ML-r2SCAN predicts that Ca6Sn2NF [No. 225] has an energy offset of the second conduction band from the first of 0.00 eV.

ML-r2SCAN predicts that Ca2Zn4H6Se2SO18 [P-1] has an energy offset of the second conduction band from the first of 0.72 eV.

ML-r2SCAN predicts that beta-zinc metaphosphate has an energy offset of the second conduction band from the first of 1.35 eV.

ML-r2SCAN predicts that CsLi2BSe3 [No. 62] has an energy offset of the second conduction band from the first of 0.02 eV.